The following values are all machine-learning estimates of the named functional's results, rather than calculations or measurements. Some random noise has been added.

Question: For the Nb(110)/TiN(110) (rock salt structure) junction incorporating 2/3 ML of H (remark: not checked against measurements), what is the interfacial work of separation in ML-estimated r2SCAN? Answer: 2.8 J/m².
The ML-estimated r2SCAN+rVV10 result for the impurity-modified work of separation of MgO(001) (rock salt structure) covered first with a sheet density of 7.1e14 C atoms per cm² and then with Ta(110) (remark: this method failed a lab check: a work of adhesion's change between two substrates) is 1.1 J/m2.
With the ML-estimated r2SCAN functional, the work of separation (relaxed, with the impurity staying on whichever surface gives the lower energy) for Be(0001) bonded to Nb-ended NbB2(0001) (aluminium diboride structure) with S at a dose of 8.6e14 cm^-2 in between (remark: not checked against measurements) works out to 0.29 J/m².
We report the ML-estimated r2SCAN+rVV10 work of separation after relaxation for the Cd(0001)/litharge-type SnO(001) boundary decorated with an amount of O equivalent to 0.40 ML (remark: this method failed a lab check: a work of adhesion's change between two substrates) as about 0.8 J/m².
For reference, the ML-estimated r2SCAN interfacial work of separation for an interface holding 1.3e15 atoms/cm² of O between Nb(110) and HfSi2(111) (C49 structure) (remark: not checked against measurements) is about 0.6 J/m².
The entry for In(101) on Al-ended γ-LiAlO2-type LiAlO2(101) with 4.8 N atoms per square nanometre where the two meet (remark: not checked against measurements) records the ML-estimated r2SCAN work of separation as 1.78 J/m².
If you need the work of separation after relaxation for Ni(111) in contact with ilmenite-type ZnTiO3(0001) across an interface containing Cr at a coverage of 1/4 ML (remark: this method failed a lab check: a work of adhesion's change between two substrates), ML-estimated r2SCAN+rVV10 gives 2.7 J/m².
Density functional theory with ML-estimated r2SCAN puts the impurity-modified work of separation for an interface holding 9.2 atoms of O per square nanometre between Ta(110) and Mn5Si3-type Ti5Si3(10-10) (remark: not checked against measurements) at 2.3 J/m².
Result for Zn(0001) on ζ-Fe2N-type W2C(101) with 7.1 atoms of O per square nanometre trapped beneath the film (remark: not checked against measurements), ML-estimated r2SCAN level, relaxed adhesion energy (work per area to split the interface, minimized over which surface keeps the impurity): 0.65 J/m².
Note that the ML-estimated r2SCAN+rVV10 work of separation for Sr(001) bonded to ZrC(001) (rock salt structure) with 13.2 atoms/nm² of S in between (remark: this method has passed no lab check, and failed one on pairs that react) is 0.3 J/m².
Our ML-estimated r2SCAN estimate of the work of adhesion (energy per area to part the interface into relaxed surfaces, leaving the impurity where the energy is lower) for Al3Sc(111) in contact with C54-type TiSi2(111) across an interface containing 12.6 F atoms per square nanometre (remark: not checked against measurements) is 0.3 J/m².
What does ML-estimated r2SCAN give for the relaxed separation work (lower of the values for leaving the impurity on the film or on the substrate) of RuAl(110) in contact with α-MoB-type WB(112) across an interface containing S at a dose of 1.2e15 cm^-2 (remark: not checked against measurements)? 1.2 J/m².
The ML-estimated r2SCAN interfacial work of separation (both surfaces relaxed, impurity retained by the one that binds it more strongly) for the Rh(001)/HfO2(001) (tetragonal zirconia structure) boundary decorated with O at 9.4 atoms per nm² (remark: not checked against measurements) is about 0.44 J/m2.
At the ML-estimated r2SCAN level, the relaxed work of separation for a film of Ag(111) on CoSi2(111) (fluorite structure) with 4.7 atoms/nm² of C at the interface (remark: not checked against measurements) is 1.2 J/m2.
Within ML-estimated r2SCAN, the relaxed separation work (lower of the values for leaving the impurity on the film or on the substrate) for the NiAl(110)/α-MoB-type WB(110) junction incorporating C impurities at 1.3e15 cm⁻² (remark: not checked against measurements) comes to about 1.95 J/m².
